Compound & Symmetry & System & Functional & Remark & Result \\
\hline
MgGeP2 & I-42d, tetragonal & H_i & an ML model of the study of a defect (r2SCAN, against HSE06's band edges) & further charges may be stable & defect formation energy E_f (E_F at midgap, most favorable chemical potentials) 1.53 eV \\
InP(110) [F-43m]/CuI(110) [F-43m] heterojunction & - & - & ML-r2SCAN+rVV10 with HSE06 band edges & - & VBM of the film relative to the substrate -0.18 eV \\
MgS–GaAs1−xPx (x = 0.4375) heterointerface (substrate: GaAs(001)) & - & - & ML-HSE06 + SOC & this method failed a lab check & CBM of the second layer relative to the first layer -0.30 eV \\
NbIr3/AlN(10-10) stack & - & - & ML-r²SCAN & - & interfacial energy σ 2.81 J/m2 \\
Sc2NiS4 & Fd-3m, cubic & - & ML-r²SCAN & - & plasma energy 1.36 eV \\
VNb3O10 & Pbam, orthorhombic & - & ML-r2SCAN+rVV10 & - & E_form -2.82 eV per atom \\
CoNi3P4O14 & P1 & - & ML-r2SCAN+U & - & B_0 124 GPa \\
Pb(001) on YAlO3(001) (orthorhombic perovskite structure) & - & - & ML-r2SCAN+rVV10 & this method failed a lab check & work of separation 0.53 J/m2 \\